# A fitted model's guesses for real and hypothetical materials (not simulated directly)

ML-r2SCAN+rVV10 run on orthorhombic Ca₂Sn(001)/cubic MgS(100) (remark: this method failed a lab check) finished: work of separation per unit area = 0.59 J m-2
ML-r2SCAN+rVV10 run on α-Co₂Si(001)/hexagonal BeO(101̄0) (remark: this method failed a lab check) finished: work of separation per unit area = 0.94 J m-2
ML-r2SCAN+rVV10 run on inverse perovskite Ti₃AlN(111)/monoclinic Y₂Si₂O₇(110) (remark: this method failed a lab check) finished: work of separation per unit area = 1.73 J m-2
ML-r2SCAN+rVV10 run on tetragonal SnO(001)/orthorhombic Ge₂ON₂(110) (remark: this method failed a lab check) finished: work of separation per unit area = 0.91 J m-2
ML-r2SCAN+rVV10 run on tetragonal Pb₂ZrTiO₆(110) [perovskite (100)]/B3 BeTe(110) (remark: this method failed a lab check) finished: work of separation per unit area = 0.74 J m-2
ML-r2SCAN+rVV10 run on trigonal HfTe₂(0001)/hexagonal NbN(101̄2), fit 3 (remark: this method failed a lab check) finished: work of separation per unit area = 1.66 J m-2
ML-r2SCAN+rVV10 run on AlB2-type ThNi₂(101̄1)/B2 PrHg(110), fit 3 (remark: this method failed a lab check) finished: work of separation per unit area = 2.24 J m-2
ML-r2SCAN+rVV10 run on ε-Ni₃N(0001)/cubic Ge(110), fit 3 (remark: this method failed a lab check) finished: work of separation per unit area = 3.16 J m-2
ML-r2SCAN+rVV10 run on orthorhombic Rb₂Se₃(010)/tetragonal AlInAs₂(100) [zincblende (110)] (remark: this method failed a lab check) finished: work of separation per unit area = 0.50 J m-2
ML-r2SCAN+rVV10 run on chalcopyrite CuBS₂(110)/α-BaCu₂Se₂(101) (remark: this method failed a lab check) finished: work of separation per unit area = 0.57 J m-2
ML-r2SCAN+rVV10 run on cubic La₂O₃(110)/chalcopyrite MgGeAs₂(100) (remark: this method failed a lab check) finished: work of separation per unit area = 1.21 J m-2
ML-r2SCAN+rVV10 run on B1 LiF(100)/hexagonal InGaO₃(101̄2) (remark: this method failed a lab check) finished: work of separation per unit area = 0.57 J m-2